Surrogate-model predictions

{"compound": "YSi2(001) [I41/amd] covered by AuSn(10-10) [P63/mmc]", "method": "ML-predicted r2SCAN+rVV10", "work of separation [J/m²]": 1.31}
{"compound": "film of Ca(111) on VB(111) (CrB structure)", "method": "ML-predicted r2SCAN+rVV10", "remark": "this method has passed no lab check, and failed one on pairs that react", "work of separation [J/m²]": 2.43}
{"compound": "Pnma PdSi(011) on P-6m2 MoC(10-10)", "method": "ML-predicted r2SCAN+rVV10", "work of separation [J/m²]": 2.59}
{"compound": "YB12(110) [Fm-3m] covered by Cu3Au(110) [Pm-3m]", "method": "ML-predicted r2SCAN+rVV10", "work of separation [J/m²]": 3.17}
{"compound": "HfS2(0001) [P-3m1] covered by NiB(111) [Cmcm]", "method": "ML-predicted r2SCAN+rVV10", "remark": "this method failed a lab check: work of separation", "work of separation [J/m²]": 0.44}
{"compound": "CoGe2(111) [Cmce] covered by Fe3Si(100) [Fm-3m]", "method": "ML-predicted r2SCAN+rVV10", "work of separation [J/m²]": 3.89}
{"compound": "PtCoO2(0001) [R-3m] covered by Y5Ge3(10-10) [P63/mcm]", "method": "ML-predicted r2SCAN+rVV10", "work of separation [J/m²]": 5.37}
{"compound": "film of Mo(110) on RuO2(100) (rutile structure)", "method": "ML-predicted r2SCAN+rVV10", "remark": "this method has passed no lab check, and failed one on pairs that react", "work of separation [J/m²]": 4.25}
{"compound": "P63/mmc Cr2AlC(0001) on I4/mcm Mo5Ge3(101)", "method": "ML-predicted r2SCAN+rVV10", "work of separation [J/m²]": 4.97}
{"compound": "SrMg(110) [Pm-3m] covered by FeAl3Si2(001) [Pbcn]", "method": "ML-predicted r2SCAN+rVV10", "work of separation [J/m²]": 2.08}
{"compound": "Ir(111) [Fm-3m] covered by AlB2(10-11) [P6/mmm]", "method": "ML-predicted r2SCAN+rVV10", "work of separation [J/m²]": 4.17}
{"compound": "BiAlO3(11-20) [R3c] covered by TiW(110) [Fd-3m] [bcc (110)]", "method": "ML-predicted r2SCAN+rVV10", "remark": "this method failed a lab check: work of separation", "work of separation [J/m²]": 3.76}
{"compound": "MnS(100) [Fm-3m] covered by GeS(100) [Pnma]", "method": "ML-predicted r2SCAN+rVV10", "work of separation [J/m²]": 0.49}
{"compound": "RbAlF4(001) [P4/mbm] covered by MgAg(100) [Pm-3m]", "method": "ML-predicted r2SCAN+rVV10", "remark": "this method failed a lab check: work of separation", "work of separation [J/m²]": 0.15}
{"compound": "Pm-3m TiTc(111) on Fd-3m LaRh2(110)", "method": "ML-predicted r2SCAN+rVV10", "work of separation [J/m²]": 4.18}
{"compound": "GeTe(11-20) [R3m] covered by PtAl(110) [P213]", "method": "ML-predicted r2SCAN+rVV10", "remark": "this method failed a lab check: work of separation", "work of separation [J/m²]": 1.67}
{"compound": "Ho(10-10) [P63/mmc] covered by Mo3B2(100) [P4/mbm]", "method": "ML-predicted r2SCAN+rVV10", "work of separation [J/m²]": 4.1}
{"compound": "DyH2(110) [Fm-3m] covered by Nb2B3(010) [Cmcm]", "method": "ML-predicted r2SCAN+rVV10", "work of separation [J/m²]": 2.26}
{"compound": "Pm-3m YZn(110) on R-3c Zr3O(0001)", "method": "ML-predicted r2SCAN+rVV10", "work of separation [J/m²]": 2.88}
{"compound": "FeF2(110) [P42/mnm] covered by Ba2Nb5O9(001) [P4/mmm]", "method": "ML-predicted r2SCAN+rVV10", "remark": "this method failed a lab check: work of separation", "work of separation [J/m²]": 1.47}
{"compound": "MgAg(110) [Pm-3m] covered by YGe3(010) [Cmcm]", "method": "ML-predicted r2SCAN+rVV10", "work of separation [J/m²]": 1.94}
{"compound": "Ba5Ta4O15(0001) [P-3m1] covered by Cu2O(111) [Pn-3m]", "method": "ML-predicted r2SCAN+rVV10", "work of separation [J/m²]": 0.74}
{"compound": "film of CuAu(101) on PtCoO2(01−12) (delafossite structure)", "method": "ML-predicted r2SCAN+rVV10", "remark": "this method has passed no lab check, and failed one on pairs that react", "work of separation [J/m²]": 1.91}
{"compound": "Pm-3n V3Ge(111) on P63mc CdBr2(0001) [4H polytype]", "method": "ML-predicted r2SCAN+rVV10", "remark": "this method failed a lab check: work of separation", "work of separation [J/m²]": 0.89}
{"compound": "ZnSe(110) [F-43m] covered by BaTe2(101) [I4/mcm]", "method": "ML-predicted r2SCAN+rVV10", "work of separation [J/m²]": 0.51}
{"compound": "BaO2(110) [I4/mmm] covered by YGa2(0001) [P6/mmm]", "method": "ML-predicted r2SCAN+rVV10", "remark": "this method failed a lab check: work of separation", "work of separation [J/m²]": 4.64}
{"compound": "P6222 NbGe2(0001) on R-3c AlF3(10-11)", "method": "ML-predicted r2SCAN+rVV10", "remark": "this method failed a lab check: work of separation", "work of separation [J/m²]": 1.01}
{"compound": "Lu(0001) [P63/mmc] covered by Ni3N(0001) [P6322]", "method": "ML-predicted r2SCAN+rVV10", "work of separation [J/m²]": 5.51}
{"compound": "P63/mmc Cd(0001) on I41/amd YSi2(101)", "method": "ML-predicted r2SCAN+rVV10", "work of separation [J/m²]": 1.24}
{"compound": "BaSe(100) [Fm-3m] covered by CsPbF3(110) [Pm-3m]", "method": "ML-predicted r2SCAN+rVV10", "work of separation [J/m²]": 0.43}
{"compound": "Ge(111) [Fd-3m] covered by LaCu2(10-10) [P6/mmm]", "method": "ML-predicted r2SCAN+rVV10", "remark": "this method failed a lab check: work of separation", "work of separation [J/m²]": 2.34}
{"compound": "Fm-3m Ag(110) on R-3m RbSmS2(10-14)", "method": "ML-predicted r2SCAN+rVV10", "remark": "this method failed a lab check: work of separation", "work of separation [J/m²]": 0.97}